Machine-learning estimates, not calculations

Compound  Symmetry  System  Method  Remark  Result
crystalline InGaZnO4, with Ga and Zn ordered in rows  -  La substituting for In next to substitutional Ta on the Zn sublattice  surrogate HSE06  shallow levels aren't counted  +2/+1 level relative to the VBM 2.73 eV
fluorite CaF2  -  substitutional La on the Ca sublattice paired with a S_F substitution  surrogate HSE06  shallow levels aren't counted  +4/+2 level relative to the VBM 1.96 eV
diamond cubic Si  Fd-3m  K_Si-Cu_i pair  surrogate HSE06  shallow levels aren't counted  thermodynamic charge transition level (+1/0) from the valence band 0.41 eV
theta-Al2O3  -  niobium at an aluminum site next to scandium in place of one aluminum atom  ML-estimated HSE06  -  energy released by the reaction Nb_Al(0) + Sc_Al(0) → Nb_Al–Sc_Al(0) 0.24 eV
polar orthorhombic HfO2  -  S substituting for O directly beside a single Te atom replacing O  ML-predicted HSE06  -  E_B (neutral) 0.58 eV
monoclinic ZrO2  -  interstitial W, q = +3  ML-predicted r2SCAN  -  migration enthalpy 2.66 eV
HfZrO4  Pc  selenium replacing an oxygen atom paired with silicon replacing a zirconium atom, an ordered alloy  ML-estimated HSE06  -  binding energy of the complex formed via Se_O(0) + Si_Zr(-1) → Se_O–Si_Zr(-1) 1.12 eV
AlAs  -  Br interstitial in charge state -1, zinc-blende  estimated r2SCAN  -  migration barrier 1.04 eV
rutile TiO2  P42/mnm  Mg atom occupying a Ti site next to a Na interstitial  surrogate HSE06  -  binding energy (positive if they attract) (Mg_Ti(-2) + Na_i(+1) → Mg_Ti–Na_i(-1)) 0.19 eV
Ge  Fd-3m  interstitial Ta atom with charge +2, diamond-cubic  estimated HSE06  -  activation energy for migration 1.61 eV
rutile GeO2  P42/mnm  extra, interstitial H atom beside substitutional I on the O sublattice  ML-HSE06  -  binding energy with pair and constituents neutral -0.12 eV
2H-WSe2  P63/mmc  nearest-neighbour configuration of F occupying one Se site and Re at a site normally held by W  ML-predicted HSE06  -  complex binding energy with E_F at the valence band's top -0.5 eV
α-quartz SiO2  -  bromine in place of one oxygen atom next to fluorine substituting for oxygen  surrogate HSE06  -  binding energy (positive if they attract) (between neutral defects) 3.39 eV
hexagonal BN  -  missing N atom beside Ga on the B site  ML-estimated HSE06  shallow levels aren't counted  0/-1 level, VBM-referenced 3.78 eV
ZrSiO4  I41/amd  migration of interstitial sulfur, zircon-type, charge 0  surrogate r2SCAN  -  migration barrier 0.37 eV
α-BeO  -  silicon at a beryllium site next to an extra, interstitial fluorine atom  estimated HSE06  -  stabilization energy of the pair in Si_Be(-2) + F_i(-3) → Si_Be–F_i(-5) 0.57 eV